Surrogate-model predictions

* 4H-carborundum, B_C–Zn_Si: ML-predicted HSE06 hybrid DFT (remark: shallow levels aren't counted) (+2/+1) CTL above the VBM 0.03 eV